Surrogate-model predictions

Within surrogate HSE, a complex of Ga incorporated on the C sublattice and vanadium incorporated on the Si sublattice in 4H-SiC (remark: shallow levels aren't counted) is found to have a (-/2-) defect level above the top of the valence band of 2.92 eV.